* CsSi (space group No. 15): ML-r²SCAN ΔEf -0.15 eV per atom
* RuYSb₂ (space group No. 129): ML-r²SCAN ΔEf -0.71 eV per atom
* Al₈In₂Pd (space group No. 129): ML-r²SCAN ΔEf -0.08 eV per atom
* TlF₃·H₂O (space group No. 12): ML-r2SCAN+rVV10 ΔEf -1.64 eV per atom